Surrogate-model predictions

Within ML-predicted HSE06, a complex of a Ge atom occupying a Si lattice site and an interstitial Cr atom in 4H-silicon carbide (space group P6$_{3}$mc) is found to have a binding energy (energy cost of separating the pair) for $\mathrm{Ge_{Si}}^{0}$ + $\mathrm{Cr_{i}}^{+1}$ ⇌ ($\mathrm{Ge_{Si}}$-$\mathrm{Cr_{i}}$)$^{+1}$ of -0.03 eV.